Crystal, Space group, Theory, Distance to the next valence band [eV]
SrLaO2Br, Cmcm, ML-r²SCAN+rVV10, 0.023
KY2Cl7, P21/c, ML-r²SCAN+rVV10, 0.000
La2AuSe4, "P21/c, No. 14", ML-DFT-r2SCAN, 0.000
C16H13BrN2O4Mn, P-1, ML-r²SCAN+rVV10, 0.084
Ba2Zn3InCoHg8Se16, "P1, No. 1", ML-r²SCAN+rVV10, 0.092
CsBi2O3Br, "Fmm2, No. 42", ML-DFT-r2SCAN, 0.659
HoAg2GaS4, "I-4, No. 82", ML-DFT-r2SCAN, 0.219
C14H12B2O4, "P21/c, No. 14", ML-r²SCAN+rVV10, 0.001
Rb3V5O14, "P31m, No. 157", ML-DFT-r2SCAN, 0.018
C8H24AsInGe2, "P-1, No. 2", ML-r²SCAN+rVV10, 0.030
Ho2Si(PO4)2(P2O7), "P21212, No. 18", ML-DFT-r2SCAN, 0.001
Cu2HfTeSeS, "C2/m, No. 12", ML-DFT-r2SCAN, 0.286
Ca3Ti2O5F4, I4/mmm, ML-DFT-r2SCAN, 0.072
CaGa2O4, Imma, ML-DFT-r2SCAN, 0.054
ScSeI, "Pmmn, No. 59", ML-r²SCAN+rVV10, 0.073
BaSn4(VO4)6, R-3, ML-DFT-r2SCAN, 0.000
BaCuBr3, "Pnma, No. 62", ML-r²SCAN+rVV10, 0.000
KMgPO4·6H2O, P21, ML-r²SCAN+rVV10, 0.004
KBe4P3, "Cmcm, No. 63", ML-r²SCAN+rVV10, 0.004
PbGaTaO5, "C2/c, No. 15", ML-r²SCAN+U, 0.609
Na12La4Y7ErSe21S3, "P21/c, No. 14", ML-r²SCAN+rVV10, 0.001
HfSnF6, "P2/c, No. 13", ML-r²SCAN+rVV10, 0.366
Ag2ZrSe3, "P1, No. 1", ML-DFT-r2SCAN, 0.193
C14H16O4Te, "C2/c, No. 15", ML-r²SCAN+rVV10, 0.003